Properties predicted by machine learning for materials that may not exist (not simulated directly):

At the ML-r2SCAN and r2SCAN+rVV10 level, Mg4Te3S [I-42m, #121] shows an electronic permittivity of 4.78. At the ML-r2SCAN+rVV10 with HSE06 band edges level, monolayer HfSe2 on Ti3C2Cl2 (remark: this method failed a lab check) shows an electron barrier of 0.23 eV. At the ML-r2SCAN+rVV10 level, Sn2Cu3Sc6Mg4Rb3S20 [Cmcm, #63] shows a mean electron effective mass of 0.78 electron masses. According to ML-r2SCAN with HSE06's shift, a-(TiO2)0.57(WO3)0.27(SrO)0.16 (remark: a learned potential made the glass; this method failed a lab check) has an estimated Tauc gap of 4.10 eV. According to ML-r2SCAN+rVV10 with HSE06 band edges, La2SiO5 (−101) with an Ir (001) overlayer has an electron barrier of 3.43 eV. According to ML-GW (G0W0 from r2SCAN), BeFe(CO3)2 [P-1] has an estimated band gap of 4.14 eV. According to ML-r2SCAN, BeCaCs2Cl6 [Fm-3m, #225] has an estimated band gap of 5.96 eV. According to ML-r2SCAN on a learned potential's paths, Al(i) diffusion in body-centered cubic aluminum (path: the easiest) has a migration barrier of 0.06 eV. At the ML-HSE06 level, MnSr6N5 [P6_3/mcm, #193] shows an estimated band gap of 1.81 eV. At the ML-r2SCAN+rVV10 level, Fm-3m Co2FeAl(111) on C2/c SrSiO3(10-1) (remark: this method failed a lab check) shows a work of separation of 1.07 J/m². According to ML-r2SCAN, the (101) surface of Gd2Mg [Pnma] has a work function of 3.26 eV. At the ML-r2SCAN+rVV10 with HSE06 band edges level, PtS2 monolayer contacted by Ir (111) (remark: this method failed a lab check) shows an electron barrier of 1.27 eV. According to ML-r2SCAN, ZrHfSr8O12 [P2_13, #198] has a hole mass of 9.0 m_e. At the ML model of a learned potential level, amorphous Ge13Si19S51Te17 shows a density of 2.69 g/cm³. According to ML-HSE06 + spin-orbit coupling, In0.6875Ga0.3125P/Al0.25Ga0.75P, pseudomorphic on GaAs(001) (remark: this method failed a lab check) has a hole barrier from the first layer into the second of 0.04 eV. At the ML-r2SCAN+rVV10 level, B-ended Mo2B (001) with a Ni (001) overlayer (remark: this method failed a lab check) shows a work of separation of 4.93 J/m².